Surrogate-model predictions

[ML-predicted r2SCAN] 4H-SiC, Si-site Re with an adjacent Si vacancy with charge +3: migration barrier = 4.87 eV